According to ML-HSE06 on a learned potential's paths, Se migration by the vacancy mechanism in TiSn7Se16 (Immm) (charge: -2, path: the easiest) has a migration energy barrier of 1.1 eV.

At the ML-r2SCAN on a learned potential's paths level, interstitial Li (Liᵢ) diffusion in LiPO₃ (lithium metaphosphate) (No. 161) (ion charge: 1, path: the easiest) shows a migration energy barrier of 0.5 eV.

At the ML-r2SCAN on a learned potential's paths level, S migration by the vacancy mechanism in Pb3As2S8 (R-3c) (charge: 2, path: the easiest) shows a migration energy barrier of 0.8 eV.

According to ML-r2SCAN+U on a learned potential's paths, interstitial O (Oᵢ) diffusion in SnTiO₃ (No. 62) (ion charge: -2, path: the easiest) has a migration energy barrier of 0.7 eV.

At the ML-r2SCAN+rVV10 on a learned potential's paths level, Zn migration by the interstitial mechanism in ZnP2 (Pna21) (charge: 3, path: the easiest) shows a migration energy barrier of 0.4 eV.

According to ML-r2SCAN on a learned potential's paths, interstitial Zn (Znᵢ) diffusion in ZnIn₂O₄ (zinc indate) (No. 74) (ion charge: 2, path: the easiest) has a migration energy barrier of 0.3 eV.

At the ML-r2SCAN on a learned potential's paths level, O vacancy migration in BaTiWO₆ (No. 163) (ion charge: -2, path: the easiest) shows a migration energy barrier of 1.0 eV.

At the ML-HSE06 on a learned potential's paths level, Ba vacancy migration in Ba₂SnTiO₆ (No. 225) (ion charge: 2, path: the easiest) shows a migration energy barrier of 4.5 eV.

At the ML-HSE06 on a learned potential's paths level, Zn vacancy migration in Zn₂Zr₃O₈ (No. 186) (ion charge: 2, path: the easiest) shows a migration energy barrier of 0.9 eV.

According to ML-r2SCAN+rVV10 on a learned potential's paths, Te vacancy migration in PbSnTe₂ (No. 123) (ion charge: -2, path: the easiest) has a migration energy barrier of 1.1 eV.

At the ML-r2SCAN+rVV10 on a learned potential's paths level, Ir migration by the interstitial mechanism in IrMo7Se16 (P1) (charge: 1, path: the easiest) shows a migration energy barrier of 0.9 eV.

According to ML-r2SCAN+rVV10 on a learned potential's paths, Mn migration by the vacancy mechanism in BaMnFeAs2 (I-4m2) (charge: 3, path: the easiest) has a migration energy barrier of 1.4 eV.

At the ML-r2SCAN on a learned potential's paths level, Ba migration by the interstitial mechanism in Ba3PbO4 (Pmn21) (charge: 1, path: the easiest) shows a migration energy barrier of 0.5 eV.

According to ML-HSE06 on a learned potential's paths, O migration by the vacancy mechanism in Sr4Fe2WMoO12 (P-1) (charge: -2, path: the easiest) has a migration energy barrier of 1.0 eV.

At the ML-r2SCAN+rVV10 on a learned potential's paths level, interstitial Bi (Biᵢ) diffusion in Bi₂OS₂ (No. 129) (ion charge: 3, path: the easiest) shows a migration energy barrier of 0.8 eV.

At the ML-r2SCAN on a learned potential's paths level, O migration by the interstitial mechanism in NaBiSiO5 (Pnma) (charge: 1, path: the easiest) shows a migration energy barrier of 1.0 eV.

At the ML-HSE06 on a learned potential's paths level, Ga vacancy migration in Zn₈GaAl₁₅O₃₂ (No. 166) (ion charge: 2, path: the easiest) shows a migration energy barrier of 1.9 eV.

At the ML-r2SCAN+U on a learned potential's paths level, interstitial vanadium diffusion in MnFeV₂O₆ (No. 1) (ion charge: 2, path: the easiest) shows a migration energy barrier of 1.2 eV.

At the ML-r2SCAN+rVV10 on a learned potential's paths level, S vacancy migration in Li₂In₂SiS₆ (No. 9) (ion charge: -2, path: the easiest) shows a migration energy barrier of 0.9 eV.

According to ML-r2SCAN on a learned potential's paths, Zn vacancy migration in ZrTiZn₂In (No. 38) (path: the easiest) has a migration energy barrier of 0.7 eV.

According to ML-r2SCAN on a learned potential's paths, Y vacancy migration in Y₂Ir (No. 62) (path: the easiest) has a migration energy barrier of 0.7 eV.

According to ML-r2SCAN on a learned potential's paths, interstitial Ir (Irᵢ) diffusion in ZrIrP (No. 62) (path: the easiest) has a migration energy barrier of 1.6 eV.

According to ML-r2SCAN on a learned potential's paths, interstitial Nb (Nbᵢ) diffusion in Na₃CuNb₄O₁₂ (No. 2) (ion charge: 2, path: the easiest) has a migration energy barrier of 1.8 eV.

At the ML-r2SCAN+rVV10 on a learned potential's paths level, Be vacancy migration in Be₄TeS₃ (No. 160) (ion charge: 2, path: the easiest) shows a migration energy barrier of 1.4 eV.

At the ML-r2SCAN+U on a learned potential's paths level, Ni vacancy migration in NiO (nickelous oxide) (No. 225) (ion charge: 2, path: the easiest) shows a migration energy barrier of 2.0 eV.

According to ML-HSE06 on a learned potential's paths, interstitial Mg (Mgᵢ) diffusion in MgBe₇O₈ (No. 1) (ion charge: 2, path: the easiest) has a migration energy barrier of 0.8 eV.

According to ML-r2SCAN+rVV10 on a learned potential's paths, Se vacancy migration in RbKSnSe₃ (No. 2) (ion charge: -2, path: the easiest) has a migration energy barrier of 0.6 eV.

According to ML-r2SCAN+rVV10 on a learned potential's paths, H vacancy migration in C₄H₁₂N₆O₄S₂ (No. 15) (ion charge: 2, path: the easiest) has a migration energy barrier of 0.6 eV.

At the ML-r2SCAN on a learned potential's paths level, Cu vacancy migration in YNiCuIn (No. 216) (path: the easiest) shows a migration energy barrier of 0.7 eV.

At the ML-HSE06 on a learned potential's paths level, Er vacancy migration in pyrochlore Er₂Mn₂O₇ (ion charge: 3, path: the easiest) shows a migration energy barrier of 2.8 eV.

According to ML-r2SCAN on a learned potential's paths, Ge migration by the vacancy mechanism in BaGe3 (P63/mmc) (path: the easiest) has a migration energy barrier of 0.3 eV.

According to ML-r2SCAN on a learned potential's paths, Ca vacancy migration in Ca₂GeS₄ (No. 11) (ion charge: 2, path: the easiest) has a migration energy barrier of 0.7 eV.